Estimated by a model fitted to DFT

ML-predicted r2SCAN+rVV10 predicts that Pm-3m ThRh3(100) on P6/mmm TiB2(10-11) has a work of separation of 5.13 J/m².

ML-predicted r2SCAN+rVV10 gives MoGe2(001) (Pnma) grown on Ni2Ge(100) (Pnma) a work of separation of 2.87 J/m².

ML-predicted r2SCAN+rVV10 gives R-3m PdCoO2(0001) on P63/mmc GaS(0001) (remark: this method failed a lab check: work of separation) a work of separation of 1.85 J/m².

ML-predicted r2SCAN+rVV10 predicts that ZrSi(010) (Cmcm) grown on PtSn(10-10) (P63/mmc) has a work of separation of 1.69 J/m².

ML-predicted r2SCAN+rVV10 gives P63/mmc Tm(0001) on P-31m Ta2N(11-2-1) a work of separation of 3.52 J/m².

ML-predicted r2SCAN+rVV10 predicts that I4/mcm Mo2B(211) on C2/m Zn2V2O7(110) (remark: this method failed a lab check: work of separation) has a work of separation of 2.05 J/m².

ML-predicted r2SCAN+rVV10 gives Rh(111) (Fm-3m) grown on YCuS2(001) (Pnma) (remark: this method failed a lab check: work of separation) a work of separation of 1.08 J/m².

ML-predicted r2SCAN+rVV10 predicts that InTe(110) (Fm-3m) grown on CeO2(110) (Fm-3m) (remark: this method failed a lab check: work of separation) has a work of separation of 0.72 J/m².

ML-predicted r2SCAN+rVV10 predicts that Be(0001) on BN(0001) (layered boron nitride structure) (remark: this method failed its lab check) has a work of separation of 0.31 J/m².

ML-predicted r2SCAN+rVV10 predicts that V3Sb(110) (Pm-3n) grown on Ru(0001) (P63/mmc) has a work of separation of 5.54 J/m².

ML-predicted r2SCAN+rVV10 predicts that Cmc21 Ge2ON2(110) on R3m MoS2(0001) has a work of separation of 0.35 J/m².

ML-predicted r2SCAN+rVV10 predicts that BeO2H2(011) (P212121) grown on RbNdS2(10-14) (R-3m) has a work of separation of 0.62 J/m².

ML-predicted r2SCAN+rVV10 predicts that WP2(111) (Cmc21) grown on AgGaTe2(101) (I-42d) (remark: this method failed a lab check: work of separation) has a work of separation of 1.18 J/m².

ML-predicted r2SCAN+rVV10 gives the Ir(111)–VB(111) interface (remark: this method has passed no lab check, and failed one on pairs that react) a work of separation of 5.08 J/m².

ML-predicted r2SCAN+rVV10 gives R-3 La4Ti3O12(0001) on P42/mnm ZnF2(101) a work of separation of 0.79 J/m².

ML-predicted r2SCAN+rVV10 predicts that P63/mmc Cd(0001) on P63/mmc Os(0001) has a work of separation of 2.75 J/m².